Surrogate-model predictions

Q: What does ML-hybrid DFT (HSE06) give for the B_{Hf}-Al_{Hf} associate in baddeleyite-type hafnium oxide (remark: shallow levels aren't counted)?
A: The (0/+) CTL above the VBM is 0.62 eV.